Neural-network predictions for real and hypothetical materials (not first-principles results):

| formula | symmetry | theory | result |
|---|---|---|---|
| CsNaThF6 | P-3, No. 147 | ML-HSE06 | high-frequency dielectric constant 2.14 |
| BeAl2S4 | I-42m, No. 121 | ML-r2SCAN | high-frequency dielectric constant ε∞ (r2SCAN) 4.69 |